ML-r2SCAN predicts that the (301) surface of Lu3Pd4 (space group I4/mmm) has an E_surf of 1.34 J/m².